Machine-learning estimates, not calculations

α-Al2O3, +6 state of interstitial W atoms | ML-r2SCAN | migration barrier 5.02 eV
C, W_C with a neighbouring V_C, q = 0, diamond-cubic | surrogate r2SCAN | migration barrier 8.72 eV
Y2O3 (Ia-3), vacancy-assisted P on O sites (with V_O), q = +1, bixbyite | ML-predicted r2SCAN | kinetic barrier to long-range diffusion 1.95 eV
Si, diffusing Sn interstitials in charge state -1, diamond-cubic | ML-predicted r2SCAN | hopping barrier for long-range diffusion 0.84 eV
CoSi2, Pt_Si-V_Si pair, fluorite-type | ML-estimated r2SCAN | migration energy 2 eV
HfO2 (P21/c), B on interstitial sites in charge state -1, monoclinic | ML-estimated r2SCAN | migration barrier 1.74 eV
GaSb (F-43m), substitutional Ta on the Ga sublattice diffusing with a Ga vacancy carrying total charge -1, zinc-blende | ML-r2SCAN | rate-limiting migration barrier 1.88 eV
AlAs (F-43m), Nb interstitial with charge +1, zinc-blende | ML-r2SCAN | migration energy 1.68 eV
zinc-blende GaP, interstitially diffusing Ta with charge 0 | estimated r2SCAN | migration barrier 1.66 eV
SiC (F-43m), Ru_Si-V_Si pair in the +2 charge state, 3C | ML-HSE06 | migration enthalpy 6.57 eV
ZrSiO4 (I41/amd), +4 state of interstitial Se, zircon-type | ML-predicted HSE06 | energy barrier for diffusion (excluding formation) 1.68 eV
ZrO2, As(i) with charge -1, tetragonal | estimated r2SCAN | rate-limiting migration barrier 0.92 eV